Approximate values from a learned model (not first-principles results):

Task: estimate the ML-HSE result for Tl4H2KN5O6 in P21/c.
Answer: estimated bandgap 3.21 eV

Task: estimate the ML-HSE result for oxygen-site carbon (C_O) in columbite-type ZnV2O6 (remark: further charges may be stable).
Answer: ε(+/0) − Ev 2.70 eV

Task: estimate the ML-r²SCAN+rVV10 result for bilayer Pd5AlGe2 (remark: this method failed a lab check).
Answer: work of separation 0.488 J m⁻²

Task: estimate the ML-r²SCAN result for Mn2Pd6B (3 1 1) in No. 225.
Answer: vacuum work function 4.52 eV